# Output of a DFT surrogate

With ML-r2SCAN meta-GGA, we obtain for At8HoSb4 in P-1, no. 2 a cohesive energy (E_coh) of 2.4 eV/atom.
Calculations on La2Cu5Pt5 in Fmmm, no. 69 with ML-r2SCAN meta-GGA yield a cohesive energy (E_coh) of 5.3 eV/atom.
With ML-r2SCAN+rVV10, we obtain for C22H26CdN8O6 in P-1, no. 2 a cohesive energy (E_coh) of 4.8 eV/atom.
Calculations on MoNi3Si in P-1, no. 2 with ML-r2SCAN meta-GGA yield a cohesive energy (E_coh) of 5.2 eV/atom.
Calculations on V2IrPd in P4/mmm, no. 123 with ML-r2SCAN meta-GGA yield a cohesive energy (E_coh) of 5.5 eV/atom.
With ML-r2SCAN meta-GGA, we obtain for Ti2ON2 in P-3c1 a cohesive energy (E_coh) of 6.4 eV/atom.
With ML-r2SCAN+rVV10, we obtain for Ba3GaAs3 in Cmce, no. 64 a cohesive energy (E_coh) of 3.9 eV/atom.
With ML-r2SCAN meta-GGA, we obtain for BaSr3Gd8 in I4/mmm, no. 139 a cohesive energy (E_coh) of 3.2 eV/atom.
Calculations on Ta12Cr8Ni9Au3 in P-62m, no. 189 with ML-r2SCAN meta-GGA yield a cohesive energy (E_coh) of 5.6 eV/atom.
With ML-r2SCAN+rVV10, we obtain for V7WN8 in Fm-3m a cohesive energy (E_coh) of 6.3 eV/atom.
Calculations on Li2HgSI2 in Cmc2_1, no. 36 with ML-r2SCAN meta-GGA yield a cohesive energy (E_coh) of 2.5 eV/atom.
With ML-r2SCAN+rVV10, we obtain for KLiScCl5 in C2/c, no. 15 a cohesive energy (E_coh) of 4.0 eV/atom.